Surrogate-model predictions

Formula, Space group, Case, Method, Result
rutile GeO2, -, B_int with charge +1, ML-estimated r2SCAN, activation energy for migration 1.36 eV
Al2O3, -, "Fe on Al moving with a neighbouring V_Al carrying total charge -1, θ-phase", ML-predicted r2SCAN, activation energy for migration 3.05 eV
bulk hexagonal BN, -, Cr on interstitial sites in charge state +3, estimated HSE06, migration barrier 0.9 eV
SiC, -, "interstitial Co in the 0 charge state, 3C", ML-predicted r2SCAN, kinetic barrier to long-range diffusion 1.92 eV
zinc-blende GaP, -, +2 state of the interstitial S atom, estimated r2SCAN, long-range migration barrier 1.33 eV
ZrO2, P21/c, "mobile interstitial N carrying total charge +5, monoclinic", ML-r2SCAN, energy barrier for diffusion (excluding formation) 1.51 eV